compound & symmetry & method & reflectance (633 nm) [%] \\
\hline
ScPd8Al2 & Immm & ML-DFT (r2SCAN) & 57 \\
Ti$_{2}$Rh$_{3}$Mg$_{2}$ & #166 & ML-DFT (r2SCAN) & 52 \\
InZn$_{5}$Ru$_{2}$ & #55 & ML-DFT (r2SCAN) & 43 \\
Ga$_{2}$ScCa & #123 & ML-DFT (r2SCAN) & 57 \\
Hf$_{6}$Nb$_{4}$Ge$_{12}$Pt$_{3}$ & #2 & ML-DFT (r2SCAN) & 53 \\
Sr3Pt8Sn & R32 & ML-DFT (r2SCAN) & 56 \\
InCuRhLa & #160 & ML-DFT (r2SCAN) & 55 \\
LaTaGa8CoIr7 & P4/mmm & ML-DFT (r2SCAN) & 51 \\
Ni$_{4}$La$_{3}$As$_{4}$ & #71 & ML-DFT (r2SCAN) & 46 \\
Ni$_{5}$CoZn$_{6}$La$_{3}$ & #71 & ML-DFT (r2SCAN) & 61 \\
Co$_{6}$TaTh & #187 & ML-DFT (r2SCAN) & 60 \\
niobium phosphide & #160 & ML-DFT (r2SCAN) & 51 \\
Ba$_{2}$AgAs$_{18}$Ru$_{6}$ & #12 & ML-DFT (r2SCAN) & 45 \\
Mo$_{10}$Ge$_{3}$As$_{3}$ & #189 & ML-DFT (r2SCAN) & 57 \\
AgPd$_{4}$Ca$_{5}$ & #123 & ML-DFT (r2SCAN) & 76 \\
In$_{16}$Ir$_{7}$Mg$_{6}$ & #225 & ML-DFT (r2SCAN) & 54 \\